Properties predicted by machine learning for materials that may not exist (not calculations).

Formula & Space group & Method & Remark & Result \\
\hline
In0.5Ga0.5As0.0625Sb0.9375/AlSb on In0.75Al0.25As(001) & - & ML-HSE06+SOC & this method failed a lab check & electron barrier from the first layer into the second 0.38 eV \\
Sr3Mn8Zn2F26 & I4mm, #107 & ML-r2SCAN+U & - & mean electron effective mass 0.56 m_e \\